All results below come from a machine-learned surrogate that estimates what the named method would give; none is a calculation or measurement. Some random noise has been added.

Estimated HSE06 | a N–O defect pair (N_Ge–O_Ge) in zincblende Si0.5Ge0.5 (modeled as an ordered alloy) | binding energy Eb for neutral defects (energy released on pairing) | about 0.5 eV
Our estimated HSE06 estimate of the total vacancy-dopant binding energy for a vacancy whose nearest neighbours include three Zn and one Ga in Si (remark: all defects neutral) is 6.3 eV.
The entry for interstitial copper added to a vacancy decorated with one N on adjacent substitutional sites in diamond-cubic Ge (Fd3̄m) records the estimated HSE06 trap binding energy (last interstitial only, all species neutral, positive if trapped) as 3.3 eV.
Within estimated HSE06, the complex binding energy (neutral defects, positive means attraction) for a Bi–F defect pair (Bi_Ge–F_i) in diamond-cubic germanium (Fd-3m) comes to 1.12 eV.
For reference, the estimated HSE06 binding energy of the complex (neutral pair from neutral constituents, positive if bound) for a Mg–Ba defect pair (MgGe–BaGe) in zinc blende Si₀.₅Ge₀.₅ (an ordered alloy) is 2.2 eV.
